Compound & Symmetry & Theory & Predicted bandgap energy [eV] \\
\hline
Rb2Cu3MgH12 & C2/m & ML-HSE06 & 0.05 \\